Estimates, from a fitted model

For each compound: ML-estimated Young modulus [GPa]; ML-estimated hardness [GPa]; ML-estimated Debye characteristic temperature [K]; ML-estimated volume per atom [Å³/atom]; ML-estimated formation enthalpy [eV/atom]
Zr0.25Sc0.75C0.86N0.1 = 268 14 670 13.05 -0.94
SiSb2Mo5 = 262 9 395 16.48 -0.16
VC0.836N0.044 = 415 20 828 9.66 -0.60
K-Ba compound K0.27Ba0.73 = 8.6 0.38 100 66.0 -0.01
Zr-Ni-Sn compound Zr1.1Ni2Sn1.9 = 145 5.8 311 17.24 -0.56
tantalum iron oxide TaFe3O7 = 201 8 500 11.34 -2.12
Ag3Pb = 60 1.9 164 19.24 0.02
GdSi6Sn6 = 88 3.8 289 24.0 -0.10
Pd11Ni2 = 153 1.2 295 14.28 -0.02
tantalum niobium bismuth oxide TaNbBi2O8 = 133 4.8 324 13.67 -2.27
CMo = 546 23 756 10.25 -0.19
BZrV = 242 13 505 13.69 -0.60
Ti2N2O = 241 12 628 11.14 -2.05
Mn-V-Ni compound Mn2VNi9 = 234 2.8 441 11.46 -0.15
copper nickel silver oxide CuNiAgO3 = 81 4.4 279 10.86 -0.75
Sc2B4Mo = 393 21 805 10.83 -0.79
cobalt boride CoB2 = 343 16 801 7.46 -0.19
Ti2.94Zr0.06SiC2 = 338 3.7 779 12.05 -0.91
Ti-Ta compound Ti0.67Ta0.33 = 73 3.3 196 17.63 -0.02
TaTiHfSi5NbV = 283 10 467 15.14 -0.68
Zr0.05Ti5.014Si2.464Al0.472 = 227 13 555 15.70 -0.73
barium titanium copper sulfide BaTi4Cu3S12 = 85 2.8 332 18.98 -1.27
Ti-Pd-Pt compound TiPd26Pt3 = 153 1.2 275 14.76 -0.09
Ho2Si2Fe2C = 193 9 388 15.36 -0.68